| Crystal | Space group | Theory | net magnetization [μ_B/atom] |
|---|---|---|---|
| Ba₃Si₂GeO₉ | Pmmn, orthorhombic | ML-DFT-HSE06 | 0.000 |
| NiRu₅V₆ | Immm, orthorhombic | ML-DFT-r2SCAN | 0.260 |
| Au₂Ti₅ | P6₃/mmc, hexagonal | ML-DFT-r2SCAN | 0.001 |
| AlV₂Rh₂Ge₃ | Pm, monoclinic | ML-DFT-r2SCAN | 0.000 |
| Ba₇Mg₁₆GeSe₈Te₁₆ | Pm, monoclinic | ML-HSEsol | 0.000 |
| MnZnSeTe | R3m, rhombohedral | ML-DFT-r2SCAN | 0.000 |
| Li4MnHfO6 | C2 | ML-DFT-r2SCAN | 0.001 |
| PtCoSe₄ | P2/m, monoclinic | ML-r2SCAN+rVV10 | 0.000 |
| NaLi7Mg4Se4Te4 | P3m1 | ML-DFT-r2SCAN | 0.000 |
| CoFeZrSi | P-42m, tetragonal | ML-DFT-r2SCAN | 0.001 |
| Sr2NiO4 | I4/mmm | ML-DFT-r2SCAN | 0.099 |
| Hf₃₂O₉N₂₇ | P3m1, trigonal | ML-DFT-r2SCAN | 0.000 |